crystal; space group; method; Abbe number
orthorhombic BaTaO4B; Pnma, No. 62; ML-r²SCAN+U shifted to the HSE06 gap; 10.9
monoclinic NiNa2LiO2; P21/c, No. 14; ML-r²SCAN shifted to the HSE06 gap; 17.4
tetragonal Zr2Co3O7; I4/mmm, No. 139; ML-r²SCAN shifted to the HSE06 gap; 23.3
monoclinic ZrBr4 (zirconium tetrabromide); P2/c, No. 13; ML-r²SCAN+rVV10 shifted to the HSE06 gap; 15.8
rhombohedral PuY6O12; R-3, No. 148; ML-r²SCAN shifted to the HSE06 gap; 29.2
CsNiAs3O9; R32; ML-r²SCAN+U shifted to the HSE06 gap; 45.0
hexagonal Ag3USeCl8F5; P63, No. 173; ML-r²SCAN shifted to the HSE06 gap; 8.3
TlInCl4; Pnnm; ML-r²SCAN+rVV10 shifted to the HSE06 gap; 26.9
Cu2UO2(VO4)2; C2/m; ML-r²SCAN shifted to the HSE06 gap; 20.3
orthorhombic In2TeO6 (indium tellurate); P212121, No. 19; ML-r²SCAN shifted to the HSE06 gap; 29.7
C10H11RhNO8; P21; ML-r²SCAN+rVV10 shifted to the HSE06 gap; 14.0
triclinic C16H15FO3S2; P-1, No. 2; ML-r²SCAN+rVV10 shifted to the HSE06 gap; 17.3
tetragonal TaMgLaO5; P4/nmm, No. 129; ML-r²SCAN shifted to the HSE06 gap; 40.2
orthorhombic BaFeO4B; Pnma, No. 62; ML-r²SCAN+U shifted to the HSE06 gap; 23.7
monoclinic ScIn3O6; P21/c, No. 14; ML-r²SCAN shifted to the HSE06 gap + SOC; 24.0
triclinic BaFe2V4O14; P-1, No. 2; ML-r²SCAN+U shifted to the HSE06 gap; 17.2
orthorhombic RuRaFrO3; Cmcm, No. 63; ML-r²SCAN shifted to the HSE06 gap; 11.3
trigonal ZnNiTiO9V2; P3, No. 143; ML-r²SCAN+U shifted to the HSE06 gap; 17.3
triclinic C17H9BrO3; P-1, No. 2; ML-r²SCAN+rVV10 shifted to the HSE06 gap; 11.5
triclinic C17H13ClO2Se; P-1, No. 2; ML-r²SCAN+rVV10 shifted to the HSE06 gap; 16.8
monoclinic Ca2CoAl2Si3O13H; P21/m, No. 11; ML-r²SCAN+U shifted to the HSE06 gap; 58.4
monoclinic SrThP2O8; C2/m, No. 12; ML-r²SCAN shifted to the HSE06 gap + SOC; 66
tetragonal Co2Fe6Cd3MgS16; I4mm, No. 107; ML-r²SCAN+U shifted to the HSE06 gap; 5.77
Mg2TeS; I-42d; ML-r²SCAN shifted to the HSE06 gap; 15.9